According to ML-r²SCAN, AsCu₁₂Fe₂P₂Ti (#148) has a G-modulus of 48.1 GPa.

According to ML-r2SCAN+rVV10, Ga₂PdSe₄ (#136) has a G-modulus of 18.9 GPa.